Q: What does ML-r²SCAN give for KScSe2O8 (#12)?
A: The effective mass of electrons is 1.16 m_e.

Task: estimate the ML-r2SCAN+rVV10 result for ErH2(BH4) (#50).
Answer: effective mass of electrons 0.56 m_e

Task: estimate the ML-r²SCAN result for ordered AgVTe0.5Se1.5 (#4).
Answer: effective mass of electrons 4.6 m_e

Task: estimate the ML-r²SCAN result for Ca2GaRuO6 (#14).
Answer: effective mass of electrons 2.27 m_e

Task: estimate the ML-r²SCAN result for Na2Pb2MgO6 (#12).
Answer: effective mass of electrons 0.38 m_e

Task: estimate the ML-r2SCAN+rVV10 result for K3Bi2ScS6 (#12).
Answer: effective mass of electrons 0.72 m_e

Task: estimate the ML-r2SCAN+rVV10 result for C4H6N2O6 (#2).
Answer: effective mass of electrons 4.8 m_e

Q: What does ML-r2SCAN+rVV10 give for PtCa3N3H4Br (P-1)?
A: The effective mass of electrons is 0.80 m_e.